## monoclinic Ba2SrCoMo2F14 [No. 15]
ML-HSE06 results
predicted direct band gap: 3.7 eV

## tetragonal CuRhTaO6 [No. 102]
ML-r²SCAN+U results
predicted direct band gap: 0.3 eV

## monoclinic nickel molybdate [No. 13]
ML-r²SCAN+U+rVV10 results
predicted direct band gap: 2.5 eV

## monoclinic In7BiPt2S17 [No. 15]
ML-r²SCAN+rVV10 results
predicted direct band gap: 0.8 eV

## monoclinic B3H4F3NO [No. 14]
ML-r²SCAN+rVV10 results
predicted direct band gap: 6.4 eV

## monoclinic Ni2HfSe4 [No. 12]
ML-r²SCAN+rVV10 results
predicted direct band gap: 0.4 eV

## stannite Cu2FeSnTe4
ML-r²SCAN+rVV10 results
predicted direct band gap: 0.4 eV

## hexagonal PAuMg2O4 [No. 187]
ML-HSE06 results
predicted direct band gap: 2.8 eV

## monoclinic Ho2CuB4O10 [No. 14]
ML-r2SCAN results
remark: 4f levels left out
predicted direct band gap: 1.4 eV

## monoclinic Zn2Ge2As3P [No. 5]
ML-HSE06 results
predicted direct band gap: 1.4 eV

## NaCuCdSeS4 [I-4]
ML-HSE06 results
predicted direct band gap: 1.9 eV

## orthorhombic RbGdNiO3 [No. 63]
ML-r²SCAN+U results
predicted direct band gap: 2.5 eV

## cubic Mg3Ga2Si3O12 [No. 230]
ML-r2SCAN results
predicted direct band gap: 5.3 eV

## ZnGa2GeP4 [P2/m]
ML-r²SCAN+rVV10 results
predicted direct band gap: 0.7 eV

## tetragonal K2InBTe4 [No. 82]
ML-HSE06 results
predicted direct band gap: 2.2 eV

## monoclinic magnesium pyroarsenate [No. 12]
ML-r2SCAN results
predicted direct band gap: 4.3 eV